{"formula": "Ga₂SrBaSe₅", "sg": "P1̄, No. 2", "xc": "ML-G0W0 from HSE06 with spin-orbit coupling", "predicted bandgap energy [eV]": 3.25}
{"formula": "β-Al₀.₂₅In₀.₅Ga₁.₂₅O₃–β-AlInₓGa₁₋ₓO₃ (x = 0.25) heterointerface, pseudomorphic on β-Ga₂O₃(010)", "xc": "an ML model of a dielectric-dependent hybrid+SOC", "remark": "this method failed a lab check", "CBO (β-AlIn₀.₂₅Ga₀.₇₅O₃ − β-Al₀.₂₅In₀.₅Ga₁.₂₅O₃) [eV]": 0.94}
{"formula": "UBa₂F₈", "sg": "P3, No. 143", "xc": "ML-HSE06", "predicted bandgap energy [eV]": 3.53}
{"formula": "IrGa₄V₃SrO₁₇", "sg": "C2, No. 5", "case": "strontium vacancy diffusion, ion charge: 1, path: the easiest", "xc": "ML-HSE06 on a learned potential's paths", "diffusion barrier [eV]": 2.24}